* BaIr₂AsP (space group I4mm), (001)-oriented surface: ML-DFT-r2SCAN work function 1.55 eV
* Cr₂GaCoIr₂S₈ (space group P1̄), Ga vacancy defect, in the growth that favours it most: ML-r2SCAN with HSE06 band edges (remark: further charges may be stable) formation energy with Fermi level in mid gap 1.43 eV
* HgMnTiO₄ (space group P4₁22), (001)-oriented surface: ML-DFT-r2SCAN ionization energy 4.92 eV
* Sc₂OSe₂ (space group Ibam): ML-DFT-r2SCAN mean lattice thermal conductivity with one isotope of each element at 300 K by the Boltzmann equation in r2SCAN 3.9 W/(m K)
* ErRu2Si2 (space group I4/mmm): ML-DFT-r2SCAN formation energy -0.98 eV per atom
* Na₄CeScS₇ (space group Pc): ML-DFT-r2SCAN electron effective mass 21.3 electron masses
* YMg₃InPt₅ (space group P4/mmm): ML-DFT-r2SCAN predicted band gap 0.00 eV
* Ba₁₁Ti₈Cr₆O₃₀ (space group P1): ML-r2SCAN+U (remark: without LO-TO splitting) highest zone-center phonon 733 cm⁻¹
* YTaW₂O₈ (space group P2): ML-r2SCAN+U predicted band gap 1.38 eV
* Pnma Sb2Se3(101) on Fd-3m C(110): ML-r2SCAN+rVV10 with HSE06 band edges valence offset (film less substrate) 0.92 eV
* Cu₂MgAl₃PS₅ (space group P4̄m2): ML-r2SCAN+rVV10, averaged at 300 K mean hole mass 1.39 mₑ
* Zr(0001) on Sc2Si2O7(111) (thortveitite structure): ML-r2SCAN+rVV10 (remark: this method failed a lab check) work of separation 2.03 J/m²
* HfBe₃ (space group P4/nmm), (110)-oriented surface: ML-DFT-r2SCAN surface energy 2.39 J/m²
* FrNpF6 (space group R-3): ML-GW (G₀W₀@r2SCAN) predicted band gap 4.89 eV
* ReOF₄ (space group C2/c), Mo replacing Re: ML-DFT-HSE06 (remark: further charges may be stable) transition level above valence band (0/-1) 2.06 eV
* GaP/In₀.₄₃₇₅Ga₀.₅₆₂₅As₀.₈₁₂₅P₀.₁₂₅Sb₀.₀₆₂₅ interface, (110) orientation, at the in-plane lattice constant of GaAs: ML-HSE06 + SOC (remark: this method failed a lab check) hole barrier from the first layer into the second -0.61 eV
* La₄Ni₃Pt (space group P6̄2c): ML-DFT-r2SCAN predicted band gap 0.00 eV
* a-HfO₂–AlBe interface: ML-DFT-r2SCAN (remark: a learned potential made the glass; this method failed a lab check) effective work function 3.46 eV
* Au(100)/PbSe(110) contact: ML-r2SCAN+rVV10 with HSE06 band edges (remark: this method failed a lab check) electron barrier -0.06 eV
* AgBi₂ (space group Im3̄m): ML-r2SCAN+rVV10 bulk modulus 67 GPa
* Ta₃YSe₂ (space group P6̄2m): ML-DFT-PBEsol formation energy -0.67 eV per atom
* Hf₂SnC (space group P6₃/mmc): ML-DFT-r2SCAN phonon-limited resistivity at 300 K 14.9 μΩ cm
* amorphous SiO₂/HfO₂ interface modified by an oxide layer of 50 at.% La and 50 at.% Te on a cation basis: ML-DFT-r2SCAN (remark: a learned potential made the glass; this method failed a lab check; the HfO2 is largely crystalline) threshold shift -0.625 V
* amorphous Ta70Nb18Zr9La3 oxide: ML-r2SCAN+rVV10 (remark: a learned potential made the glass) formation energy -3.07 eV/atom